Formula  Symmetry  System  Method  Remark  Result
TiSb2/InAs(110) metal-semiconductor junction  -  -  ML-r²SCAN  -  interfacial energy σ 0.76 J/m²
Ti in Cu at 400 K  -  -  ML-r²SCAN  -  Gibbs energy of GB segregation -0.48 eV
RbBr·H2O  Pmma  -  ML-r2SCAN+rVV10  -  formation energy -1.42 eV/atom
ordered HfAl3.5Ga3.5Bi4  P21/m  (10-1) surface plane  ML-r²SCAN  -  E_ad of O using r²SCAN -1.47 eV
a-Al2O3/crystalline Os3Pt interface, interfacial oxygen 4.5 nm⁻²  -  -  ML-r²SCAN  a learned potential made the glass  unrelaxed W_ad 1.42 J/m²
Ca3MoN4  Pnma  Li on Ca's site  ML-r2SCAN with HSE06 band edges  further charges may be stable  charge-state transition level (0/-1) referenced to the VBM 0.45 eV
Ca3MgN  Pm-3m  -  ML-r²SCAN  without LO-TO splitting  ω_max(Γ) 352 cm-1
Pd5Si9P  P-1  -  ML-r²SCAN  -  compression modulus 133 GPa